Estimates for ideal, clean interfaces

[ML-estimated r²SCAN+rVV10] Fm-3m ScB12(110) on F-43m InSb(110) (remark: this method failed a lab check: work of separation): work of separation = 1.58 J/m²